Surrogate-model predictions for possibly hypothetical materials:

a-B₂O₃/Ga₂AsSb
functional: ML-r2SCAN with hybrid band edges
remark: a learned potential made the glass; this method failed a lab check
electron barrier: 4.50 eV

a-Sn₀.₈Si₀.₂O₂/monolayer MoS₂
functional: ML-r2SCAN with hybrid band edges
remark: a learned potential made the glass; this method failed a lab check
electron barrier: -1.05 eV

a-La₀.₈Y₀.₂O₁.₅/GaN
functional: ML-r2SCAN with hybrid band edges
remark: a learned potential made the glass; this method failed a lab check
electron barrier: 1.65 eV

a-Y₀.₉La₀.₁O₁.₂₉N₀.₁₄/SiGe
functional: ML-r2SCAN with hybrid band edges
remark: a learned potential made the glass; this method failed a lab check
electron barrier: 1.71 eV

a-Nb₀.₇Hf₀.₃O₂.₃₅/monolayer MoSe₂
functional: ML-r2SCAN with hybrid band edges
remark: a learned potential made the glass; this method failed a lab check
electron barrier: 0.23 eV

a-YN/SiGe₃
functional: ML-r2SCAN with hybrid band edges
remark: a learned potential made the glass; this method failed a lab check
electron barrier: 0.57 eV

a-In₂O₃/InP
functional: ML-r2SCAN with hybrid band edges
remark: a learned potential made the glass; this method failed a lab check
electron barrier: -0.82 eV

amorphous Ti0.6Si0.4O2 on monolayer MoS2
functional: ML-r2SCAN with hybrid band edges
remark: a learned potential made the glass; this method failed a lab check
electron barrier: 1.05 eV

amorphous Nb0.7Si0.3O2.01N0.22 on GaN
functional: ML-r2SCAN with hybrid band edges
remark: a learned potential made the glass; this method failed a lab check
electron barrier: 0.87 eV

a-Pr₀.₈Si₀.₂O₁.₆/4H-SiC
functional: ML-r2SCAN with hybrid band edges
remark: a learned potential made the glass; this method failed a lab check; 4f levels left out
electron barrier: 0.73 eV

a-Ta₂O₅/GaSb
functional: ML-r2SCAN with hybrid band edges
remark: a learned potential made the glass; this method failed a lab check
electron barrier: 1.28 eV

a-Ba₂Lu₂O₅/GaN
functional: ML-r2SCAN with hybrid band edges
remark: a learned potential made the glass; this method failed a lab check
electron barrier: 1.25 eV

a-B₀.₇V₀.₃O₁.₈/4H-SiC
functional: ML-r2SCAN with hybrid band edges
remark: a learned potential made the glass; this method failed a lab check
electron barrier: 0.86 eV

a-Ga₀.₆Ta₀.₄O₁.₉/4H-SiC
functional: ML-r2SCAN with hybrid band edges
remark: a learned potential made the glass; this method failed a lab check
electron barrier: 0.30 eV

a-TaO₂.₁₄N₀.₂₄/monolayer WSe₂
functional: ML-r2SCAN with hybrid band edges
remark: a learned potential made the glass; this method failed a lab check
electron barrier: 0.14 eV

a-Ga₀.₇Ti₀.₃O₁.₆₅/4H-SiC
functional: ML-r2SCAN with hybrid band edges
remark: a learned potential made the glass; this method failed a lab check
electron barrier: -0.07 eV

a-Ti₀.₆Hf₀.₄O₂/monolayer MoTe₂
functional: ML-r2SCAN with hybrid band edges
remark: a learned potential made the glass; this method failed a lab check
electron barrier: 0.37 eV

amorphous Lu0.7Si0.3O1.65 on 4H-SiC
functional: ML-r2SCAN with hybrid band edges
remark: a learned potential made the glass; this method failed a lab check
electron barrier: 1.02 eV

amorphous Hf0.6Tb0.4O1.8 on Si
functional: ML-r2SCAN with hybrid band edges, after melting in r2SCAN
remark: this method failed a lab check; 4f levels left out
electron barrier: 1.63 eV

a-Sc₀.₉Pr₀.₁O₁.₅/InGaAs₂
functional: ML-r2SCAN with hybrid band edges
remark: a learned potential made the glass; this method failed a lab check; 4f levels left out
electron barrier: 2.76 eV

amorphous Sc0.8Nb0.2O1.7 on GaP
functional: ML-r2SCAN with hybrid band edges
remark: a learned potential made the glass; this method failed a lab check
electron barrier: 0.87 eV

a-Al₀.₉Ca₀.₁O₁.₀₅N₀.₂₆/GaN
functional: ML-r2SCAN with hybrid band edges
remark: a learned potential made the glass; this method failed a lab check
electron barrier: 2.07 eV

a-Zr₀.₆Hf₀.₄O₁.₂₂N₀.₅₂/InP
functional: ML-r2SCAN with hybrid band edges
remark: a learned potential made the glass; this method failed a lab check
electron barrier: 1.62 eV

a-Y₀.₆Hf₀.₄O₀.₃₈N₀.₈₈/GaN
functional: ML-r2SCAN with hybrid band edges
remark: a learned potential made the glass; this method failed a lab check
electron barrier: 0.52 eV

a-Ti₂Lu₂O₇/monolayer MoS₂
functional: ML-r2SCAN with hybrid band edges
remark: a learned potential made the glass; this method failed a lab check
electron barrier: 1.86 eV

amorphous Al0.7Si0.3O1.65 on Ge
functional: ML-r2SCAN with hybrid band edges
remark: a learned potential made the glass; this method failed a lab check
electron barrier: 3.42 eV

a-AlGaO₃/Si₃Ge
functional: ML-r2SCAN with hybrid band edges
remark: a learned potential made the glass; this method failed a lab check
electron barrier: 0.49 eV

amorphous In0.6Be0.4O1.3 on GaN
functional: ML-r2SCAN with hybrid band edges
remark: a learned potential made the glass; this method failed a lab check
electron barrier: -0.88 eV

a-Ta₀.₉B₀.₁O₂.₄/Ge
functional: ML-r2SCAN with hybrid band edges
remark: a learned potential made the glass; this method failed a lab check
electron barrier: 1.60 eV

a-Ti₀.₉Zr₀.₁O₂/4H-SiC
functional: ML-r2SCAN with hybrid band edges
remark: a learned potential made the glass; this method failed a lab check
electron barrier: -0.40 eV

a-Sr₀.₇Y₀.₃O₁.₁₅/monolayer MoSe₂
functional: ML-r2SCAN with hybrid band edges
remark: a learned potential made the glass; this method failed a lab check
electron barrier: 2.89 eV

a-Si₀.₈B₀.₂O₁.₃₈N₀.₃₅/InAlAs₂
functional: ML-r2SCAN with hybrid band edges
remark: a learned potential made the glass; this method failed a lab check
electron barrier: 3.32 eV